Estimates, from a fitted model

Columns: ML-estimated Young's modulus [GPa]; ML-estimated Debye temperature θ_D [K]; ML-estimated formation enthalpy [eV/atom]
AuTiV = 165, 299, -0.27
Ca5Ni4Pd = 57, 263, -0.20
ZnBiSeO = 70, 213, -0.94
Ti0.54Nb0.22Mn0.168Pt0.072C = 385, 706, -0.67
SrC = 40.1, 240, -0.17
Hf0.05Ti0.95 = 118, 374, -0.03
Ag2Te0.86Se0.14 = 35.9, 147, -0.11
HoScSi (I4/mmm, #139) = 131, 350, -0.78
Nb2Rh = 167, 311, -0.26
LiCeO2 = 142, 423, -3.21
EuIn2Si2 = 81, 254, -0.37
WNbV = 182, 324, -0.04
Er0.667Yb0.667Lu0.6136I0.0534Si2O7 = 189, 475, -3.51
ErCo10.02Ga1.98 = 168, 351, -0.21
Nd2Mo3B7 = 344, 595, -0.56
Al5Cu4Pt (Pm-3m, #221) = 165, 396, -0.41
Er5H2I3O5 = 80, 232, -2.85
InC8ClO8 = 20.1, 245, -0.74
Cr2C = 334, 662, -0.16
Ti5.8Co2.2B2 = 256, 545, -0.49
TiC0.33As0.29N0.29 (Fm-3m, #225) = 306, 622, -1.25
Zr0.9Tm0.1C0.94 = 368, 656, -1.03
Mn2Ni = 170, 411, -0.13
NbNi2SbO8 = 205, 516, -1.76